Machine-learning estimates, not calculations

Formula & Theory & Remark & Work of separation (WoS) [J m-2] \\
\hline
P6/mmm NbAu2(10-11) on P42/mnm SnO2(100) & ML-estimated r2SCAN+rVV10 & this method failed a lab check: work of separation & 2.34 \\
cubic YH$_{2}$(111)/fcc Th(100) stack & ML-estimated r2SCAN+rVV10 & - & 1.59 \\
cubic LaSb(100)/hexagonal HfB$_{2}$(10$\bar{1}$1) stack & ML-estimated r2SCAN+rVV10 & - & 2.12 \\
α-MoGe$_{2}$(001)/6H SiC(0001)B stack & ML-estimated r2SCAN+rVV10 & this method failed a lab check: work of separation & 3.49 \\